{"compound": "Pd1 Si2 Sr1 Zn1", "space_group": "I-4m2", "method": "ML-DFT-r2SCAN", "plasma frequency [eV]": 5.25}
{"compound": "Ge2 Nb1 Ti2 V1", "space_group": "Immm", "method": "ML-DFT-r2SCAN", "plasma frequency [eV]": 3.38}
{"compound": "Au2 La3 Os2 Th6 Zn3", "space_group": "R3", "method": "ML-DFT-r2SCAN", "plasma frequency [eV]": 2.10}
{"compound": "Al1 Ca4 Eu4 Rh1 Ta1 V1", "space_group": "P4mm", "method": "ML-DFT-r2SCAN", "plasma frequency [eV]": 1.59}
{"compound": "Al1 Cu1 Ti1", "space_group": "Amm2", "method": "ML-DFT-r2SCAN", "plasma frequency [eV]": 2.82}
{"compound": "In1 Ir6 Nb5", "space_group": "Cmmm", "method": "ML-DFT-r2SCAN", "plasma frequency [eV]": 4.93}
{"compound": "Ba2Au3In4Ge", "space_group": "P-4m2", "method": "ML-DFT-r2SCAN", "plasma frequency [eV]": 4.02}
{"compound": "Dy5S4", "space_group": "R-3m", "method": "ML-DFT-r2SCAN", "plasma frequency [eV]": 2.84}
{"compound": "LiCaPtSb", "space_group": "F-43m", "method": "ML-DFT-r2SCAN", "plasma frequency [eV]": 1.14}
{"compound": "Cu3 In2 Sr1", "space_group": "I-4m2", "method": "ML-DFT-r2SCAN", "plasma frequency [eV]": 4.89}
{"compound": "Al5 Cu4 Ga3 Ru2", "space_group": "Pnma", "method": "ML-DFT-r2SCAN", "plasma frequency [eV]": 3.23}
{"compound": "Mg1 Rh12 Y10 Zn1", "space_group": "I4/mmm", "method": "ML-r²SCAN, from the Fermi surface", "mean plasma frequency [eV]": 3.94}
{"compound": "As12 Eu9 Fe1 Pd10 Zn3", "space_group": "P1", "method": "ML-DFT-r2SCAN", "plasma frequency [eV]": 1.69}
{"compound": "As6 Hf1 Ni1 Ru10 Sr3", "space_group": "Pmm2", "method": "ML-DFT-r2SCAN", "plasma frequency [eV]": 2.62}
{"compound": "Ba4CaMg3", "space_group": "Pmmm", "method": "ML-DFT-r2SCAN", "plasma frequency [eV]": 2.65}
{"compound": "B3 Nb1 Tc1", "space_group": "Cmcm", "method": "ML-DFT-r2SCAN", "plasma frequency [eV]": 4.57}
{"compound": "Al2 Ga5", "space_group": "C2/m", "method": "ML-DFT-r2SCAN", "plasma frequency [eV]": 9.19}
{"compound": "Co1 Pt2 Zn8", "space_group": "Immm", "method": "ML-DFT-r2SCAN", "plasma frequency [eV]": 4.14}
{"compound": "TbRu4P12", "space_group": "Im-3", "method": "ML-DFT-r2SCAN", "plasma frequency [eV]": 1.73}
{"compound": "Ca3 Lu1 P1", "space_group": "Pm-3m", "method": "ML-DFT-r2SCAN", "plasma frequency [eV]": 2.48}
{"compound": "Mg3CuAg4", "space_group": "P-421m", "method": "ML-DFT-r2SCAN", "plasma frequency [eV]": 7.64}
{"compound": "Ca9 Hg2 Pb9 Sr3 Y6", "space_group": "P6_3/mcm", "method": "ML-DFT-r2SCAN", "plasma frequency [eV]": 1.11}
{"compound": "Al1 Au4 Mg2 Sc1", "space_group": "R-3m", "method": "ML-DFT-r2SCAN", "plasma frequency [eV]": 6.15}
{"compound": "In1 Ir1 Rh1 Sn3", "space_group": "Fmm2", "method": "ML-DFT-r2SCAN", "plasma frequency [eV]": 3.83}
{"compound": "PdPt2Sb2", "space_group": "R-3m", "method": "ML-DFT-r2SCAN", "plasma frequency [eV]": 6.38}
{"compound": "Al7 Ni2 Sr8 Y1 Zr1", "space_group": "P2_1/m", "method": "ML-DFT-r2SCAN", "plasma frequency [eV]": 1.67}
{"compound": "Sc4Ru2Zn", "space_group": "R-3m", "method": "ML-DFT-r2SCAN", "plasma frequency [eV]": 3.50}
{"compound": "Au3 Mn1 Pd4", "space_group": "I4/mmm", "method": "ML-DFT-r2SCAN", "plasma frequency [eV]": 5.21}
{"compound": "Ca1 Ga7 Ni5", "space_group": "Imm2", "method": "ML-DFT-r2SCAN", "plasma frequency [eV]": 3.45}
{"compound": "Ca5 Zn3", "space_group": "I4/mcm", "method": "ML-DFT-r2SCAN", "plasma frequency [eV]": 3.04}
{"compound": "Co2 Ga1 Mg1", "space_group": "Fm-3m", "method": "ML-DFT-r2SCAN", "plasma frequency [eV]": 3.96}
{"compound": "Co18 Cu1 Hf4 Rh3", "space_group": "Cm", "method": "ML-DFT-r2SCAN", "plasma energy in r2SCAN [eV]": 2.82}